{"formula": "cubic NiO(100) on a cubic Ca4Al6O13(100) substrate", "xc": "ML-r2SCAN+rVV10 with HSE06 band edges", "Ev(NiO) - Ev(Ca4Al6O13) [eV]": 1.53}
{"formula": "cubic SnTe(100) on a cubic GaAs(110) substrate", "xc": "ML-r2SCAN+rVV10 with HSE06 band edges", "Ev(SnTe) - Ev(GaAs) [eV]": 0.61}